Surrogate-model predictions

[ML-predicted HSE06] monoclinic HfO2 (space group P21/c), Sc on Hf's site next to Ta on Hf's site: binding energy (positive if they attract) (Fermi level at the host's own trapped hole's level) = -0.09 eV
[estimated HSE06] wurtzite GaN (space group P63mc), Ba on Ga's site next to a vacancy of Ga: binding energy (positive if they attract) (Fermi level at mid-gap) = 2.08 eV